A fitted model's guesses for real and hypothetical materials (not first-principles results):

## Sr2TlAlO5 (space group Ima2)
ML-r2SCAN results
remark: without LO-TO splitting
ω_max(Γ): 772 cm⁻¹

## amorphous Hf37La33Sr30 oxide
ML-r2SCAN+rVV10 results
remark: a learned potential made the glass
density ρ: 6.74 g/cc

## glassy (GeO₂)₀.₈₇(TiO₂)₀.₀₇(CaO)₀.₀₆
ML-r2SCAN+rVV10 results
remark: a learned potential made the glass
density ρ: 3.72 g/cc

## monolayer MoSSe (Se side down)/PtTe
ML-r2SCAN+rVV10 results
ideal work of separation (unrelaxed): 0.34 J/m²

## LaFeIrSi2 (space group R-3m)
ML-r2SCAN results
predicted band-gap energy: 0.00 eV

## Cd₀.₈₁₂₅Hg₀.₁₈₇₅Se/Zn₀.₀₆₂₅Mg₀.₉₃₇₅Se₀.₅Te₀.₅ interface grown on ZnTe(001)
ML-HSE06 with spin–orbit coupling results
remark: this method failed a lab check
band offset VBM(Hg₀.₁₈₇₅Cd₀.₈₁₂₅Se) − VBM(Zn₀.₀₆₂₅Mg₀.₉₃₇₅Se₀.₅Te₀.₅): 0.12 eV

## bismuth-II, dilute Au impurity
ML-r2SCAN+rVV10 results
solution energy relative to the elemental solute: 0.47 eV

## TaFe2Ag9 (space group C2221)
ML-r2SCAN results
unscreened plasma frequency: 3.29 eV